{"formula": "orthorhombic CsCuUS3", "sg": "Cmcm", "xc": "ML-r2SCAN+rVV10", "remark": "without LO-TO splitting", "top optical phonon [cm-1]": 318}
{"formula": "orthorhombic ScTaCo2Sb2", "sg": "Pmn21", "xc": "ML-r2SCAN+rVV10", "mean lattice thermal conductivity with one isotope of each element at 300 K by the Boltzmann equation in r2SCAN [W/(m K)]": 14}